Machine-learning estimates, not calculations

| crystal | space group | system | method | remark | result |
|---|---|---|---|---|---|
| monoclinic HfO2 | P21/c | Nb on Hf's site next to Ti on Hf's site | surrogate HSE | shallow levels aren't counted | double acceptor level (1−/2−) above E_v 4.77 eV |
| aluminum nitride | - | S–Mn defect pair (S_N–Mn_i) | ML-predicted HSE | shallow levels aren't counted | acceptor level (0/1−) above E_v 5.6 eV |
| α-Al2O3 | R-3c | Re on Al's site next to Y on Al's site | ML-HSE | shallow levels aren't counted | triple acceptor level (2−/3−) above E_v 8.05 eV |
| rutile germanium dioxide | - | pair made of a Sn atom occupying a Ge lattice site and interstitial vanadium | ML-HSE | shallow levels aren't counted | double donor level (2+/1+) above E_v 2.78 eV |
| HZO | Pc | La–Si defect pair (La_Zr–Si_Zr), an ordered alloy | ML-estimated HSE | shallow levels aren't counted | donor level (1+/0) above E_v 0.71 eV |
| silicon | - | K–Re defect pair (K_Si–Re_Si) | estimated HSE | shallow levels aren't counted | donor level (1+/0) above E_v 0.74 eV |
| alpha-quartz silica | P3_221 | N–O defect pair (N_O–O_i) | ML-estimated HSE | shallow levels aren't counted | donor level (1+/0) above E_v 1.83 eV |
| gallium nitride | - | La–Sr defect pair (La_Ga–Sr_Ga) | ML-HSE | shallow levels aren't counted | acceptor level (0/1−) above E_v 0.81 eV |